Within ML-DFT (r2SCAN), P and Se on each other's sites in CePSe [P213] (charge: 0) is found to have a swap energy ΔE_swap for two nearby atoms of 1.29 eV. triclinic La4CrAg4Pd5Ru6 [P1] was studied in ML-DFT (r2SCAN), where its incompressibility equals 122 GPa. Within ML-DFT (r2SCAN), the orthorhombic V3Fe4Ni6P11 (010) surface [Pmc2_1] is found to have a vacuum work function of 4.97 eV. Within ML-r²SCAN+rVV10, without spin-orbit coupling, over all directions, orthorhombic MgInOCl3 [Amm2] is found to have an electron band mass of 0.44 mₑ. monoclinic Zr6Cu2N [P2_1/c] was studied in ML-DFT (r2SCAN), where its ωp equals 1.86 eV. Within ML-DFT (r2SCAN), the In–Mg antisite pair in tetragonal AgMg2InS4 [I-42m] (charge: 0) is found to have a swap energy ΔE_swap for two nearby atoms of 0.31 eV. A neutral zirconium monovacancy in triclinic Zr13Mg10Cu3Sn13 [P1] (zirconium chemical potential at its upper limit) was studied in ML-DFT (r2SCAN), where its formation enthalpy equals 0.72 eV. Nb2GaC (0001)/Er2O2Se (0001) was studied in ML-r²SCAN+rVV10 (remark: this method failed a lab check), where its ideal work of separation equals 1.92 J/m2. rhombohedral YZnNi3Ir2 [R-3m] was studied in ML-DFT (r2SCAN), where its formation enthalpy equals -0.36 eV per atom. Within an ML model of a learned potential, amorphous Ga63Al37 oxide is found to have a dens. of 3.84 g/cm³. Within ML-DFT (r2SCAN), melt-quenched amorphous Hf0.97Al0.03O0.99N0.66 (remark: a learned potential made the glass) is found to have a DC dielectric constant of 23.7. Within ML-PBEsol+U, monoclinic Ba3CdSiO6 [C2/c] is found to have a static relative permittivity of 16.2. rhombohedral Ba2Ga2Te5 [R-3m] was studied in ML-DFT (r2SCAN), where its formation enthalpy equals -1.07 eV per atom. Within ML-r²SCAN, quasi-harmonic to first order, triclinic KCaCuC2O6 [P-1] is found to have a r2SCAN-calculated average linear thermal expansivity at room temperature of 17.9 ppm/°C. cubic Ti16Co13 [I-43m] was studied in ML-DFT (r2SCAN), where its shear modulus equals 62 GPa. Within ML-r²SCAN+rVV10, tetragonal Ba4Sb2S [P4_2/mnm] is found to have an estimated Eg of 0.92 eV. S on Cd's site in Cs6CdS4 [P63mc] was studied in ML-hybrid DFT (HSE06) (remark: further charges may be stable), where its (1+/0) thermodynamic transition level above the valence band edge equals 0.62 eV. an AlxGa1−xN (x = 0.6875)/CdxZn1−xO (x = 0.125) heterostructure (substrate: GaN(0001)) was studied in ML-HSE06 + SOC (remark: this method failed a lab check), where its valence-band edge of the first layer above that of the second layer equals -0.54 eV. Within ML-r²SCAN+rVV10, amorphous Sb15Pb21S48Te16 (remark: a learned potential made the glass) is found to have a Young's modulus E of 21.5 GPa. the orthorhombic lanthanum tantalate (110) surface (from the bulk band edges) was studied in ML-DFT (r2SCAN), where its ionization potential equals 6.07 eV. Mg2GeC [R3m] was studied in ML-DFT (r2SCAN), where its estimated Eg equals 0.00 eV. the a-HfSiO4/largely disordered BaLa interface was studied in ML-DFT (r2SCAN) (remark: a learned potential made the glass), where its ideal work of separation with unrelaxed surfaces equals 2.98 J/m2. Within ML-r²SCAN and r²SCAN+rVV10, Ba3NaInP5 [Fdd2] is found to have a clamped-ion dielectric permittivity ε(∞) of 8.2. Within ML-r²SCAN+rVV10, I4/mcm Hf2Ge(112) on R-3m RbLaS2(10-14) (remark: this method failed a lab check) is found to have an ideal work of separation of 1.23 J/m2. Interstitial H in Cu10Te4S13 [Cm] was studied in ML-hybrid DFT (HSE06) (remark: further charges may be stable), where its (0/1−) thermodynamic transition level above the valence band edge equals 0.98 eV. Within ML-r²SCAN+rVV10, hexagonal YPSe3 [P6_3/m] (T = 300 K) is found to have a phonon thermal conductivity of the isotopically pure crystal of 1.21 W m⁻¹ K⁻¹. Pm-3m TiRe(110) on Fm-3m MgS(100), fit 2 was studied in ML-r²SCAN+rVV10 with HSE06 band edges (remark: this method failed a lab check), where its electron injection barrier equals 0.59 eV. Hydrogen at an interstitial site in monoclinic Sc4SeO5 [C2/m] was studied in ML-hybrid DFT (HSE06) (remark: further charges may be stable), where its (1+/0) thermodynamic transition level above the valence band edge equals 1.79 eV. Within ML-DFT (r2SCAN), the a-HfSiO4/CoPt interface (remark: a learned potential made the glass) is found to have an ideal work of separation with unrelaxed surfaces of 0.94 J/m2. Within ML-r²SCAN, quasi-harmonic to first order, tetragonal Rh4Pd3Ge [P4/mmm] is found to have a r2SCAN-calculated average linear thermal expansivity at room temperature of 11.2 ppm/°C. Within ML-DFT (r2SCAN), HgMg4Te4Se [R3m] is found to have a shear modulus of 14.7 GPa. Fe3Si on InP(001) was studied in ML-DFT (r2SCAN), where its interfacial energy equals 1.58 J/m2.